These calculated values have been blurred a little, so none is exact

| Compound | Symmetry | System | Functional | Remark | Result |
|---|---|---|---|---|---|
| m-hafnium(IV) oxide | - | missing oxygen atom next to magnesium replacing hafnium (v$_{\mathrm{O}}$–Mg$_{\mathrm{Hf}}$) | approximate HSE06 | - | E$_b$ (positive if bound) for E$_F$ at the CBM -0.41 eV |
| 4H-carborundum | P6$_3$mc | hydrogen interstitial defect next to a missing carbon atom (H$_{\mathrm{i}}$–v$_{\mathrm{C}}$) | approximate HSE06 | - | E$_b$ (positive if bound) for neutral pair from neutral constituents 3.02 eV |
| hexagonal gallium mononitride | - | nitrogen interstitial next to sulfur replacing nitrogen (N$_{\mathrm{i}}$–S$_{\mathrm{N}}$) | approximate HSE06 | - | E$_b$ (positive if bound) for (S$_{\mathrm{N}}$-N$_{\mathrm{i}}$)$^{+}$ from S$_{\mathrm{N}}^{+}$ + N$_{\mathrm{i}}^{0}$ -0.99 eV |
| zinc-blende SiGe | F-43m | hydrogen interstitial defect next to phosphorus replacing silicon (H$_{\mathrm{i}}$–P$_{\mathrm{Si}}$), ordered arrangement of the alloy atoms | approximate HSE06 | P_Si(+1) can rearrange into a lower defect | E$_b$ (positive if bound) for (P$_{\mathrm{Si}}$-H$_{\mathrm{i}}$)$^{0}$ from P$_{\mathrm{Si}}^{+}$ + H$_{\mathrm{i}}^{-}$ 0.45 eV |
| m-zirconium(IV) oxide | - | gallium replacing zirconium next to carbon replacing oxygen (Ga$_{\mathrm{Zr}}$–C$_{\mathrm{O}}$) | approximate HSE06 | the host may rearrange around C_O–Ga_Zr(+5); C_O–Ga_Zr(+5) may not be converged | (5+/3+) level relative to the valence band maximum 2.19 eV |
| aluminum(III) oxide (Al$_2$O$_3$) | R-3c | migration of the gallium interstitial, corundum, q = +1 | approximate r2SCAN | - | 3D migration barrier 1.7 eV |
| rutile germanium(IV) oxide | P4$_2$/mnm | missing germanium atom next to fluorine replacing oxygen (v$_{\mathrm{Ge}}$–F$_{\mathrm{O}}$) | approximate HSE06 | F_O–v_Ge(+2) can rearrange into a lower defect; the host may rearrange around F_O–v_Ge(+2); a lower state of F_O–v_Ge(+2) may be missing; F_O–v_Ge(+1) can rearrange into a lower defect; the host may rearrange around F_O–v_Ge(+1); F_O–v_Ge can rearrange into a lower defect | (2+/+) level relative to the valence band maximum 0.86 eV |
| indium monophosphide (InP) | F-43m | migration of the calcium interstitial, zinc-blende, q = +2 | approximate HSE06 | - | 3D migration barrier 1.43 eV |
| β-gallium sesquioxide | C2/m | lithium interstitial defect next to zinc replacing gallium (Li$_{\mathrm{i}}$–Zn$_{\mathrm{Ga}}$) | approximate HSE06 | - | E$_b$ (positive if bound) for (Zn$_{\mathrm{Ga}}$-Li$_{\mathrm{i}}$)$^{0}$ from Zn$_{\mathrm{Ga}}^{-}$ + Li$_{\mathrm{i}}^{+}$ 0.89 eV |
| germanium (Ge) | Fd-3m | migration of the zirconium interstitial, diamond-cubic, q = +2, unpaired electrons: 2 | approximate HSE06 | - | 3D migration barrier 1.28 eV |
| Si3N4 | P63/m | O migration by the vacancy mechanism, β-phase, on N's site, paired with a vacancy of N, charge +2 | approximate r2SCAN | At the highest saddle the closed shell isn't the lowest electronic state | migration energy barrier along the [0 0 1] direction 4.4 eV |
| diamond cubic elemental silicon | Fd-3m | antimony–vacancy pair (E center) (v$_{\mathrm{Si}}$–Sb$_{\mathrm{Si}}$) | approximate HSE06 | - | E$_b$ (positive if bound) for (Sb$_{\mathrm{Si}}$-v$_{\mathrm{Si}}$)$^{+}$ from Sb$_{\mathrm{Si}}^{+}$ + v$_{\mathrm{Si}}^{0}$ 1.17 eV |